A fitted model's guesses for materials that may not exist (not simulated directly).

| Crystal | Space group | Method | Electron-phonon resistivity at 300 K [uOhm cm] |
|---|---|---|---|
| Ho2MgAu2 | P4/mbm | ML-r2SCAN meta-GGA | 50 |
| Ga4N2Ni | Cmcm | ML-r2SCAN meta-GGA | 32.1 |
| BCo2FeHf | P4/mmm | ML-r2SCAN meta-GGA | 27.8 |
| Co42IrLa3Ni6Pt2 | I4/mmm | ML-r2SCAN meta-GGA | 25.1 |
| La7MgRh5Ti7 | P4/mmm | ML-r2SCAN meta-GGA | 129 |
| LaY | Fm-3m | ML-r2SCAN meta-GGA | 55 |
| As4Ca3Ni4 | Pmmm | ML-r2SCAN meta-GGA | 41.2 |
| C4ReW3 | P3 | ML-PBEsol + SOC | 28.8 |